These calculated values have been blurred a little, so none is exact

At the approximate HSE06 level, the V_Al-V_O complex in corundum (Al2O3) (remark: v_Al–v_O(+3) can rearrange into a lower defect; the host may rearrange around v_Al–v_O(+3); the host may rearrange around v_Al–v_O(+2)) shows a transition level above valence band (+3/+2) of 0.27 eV.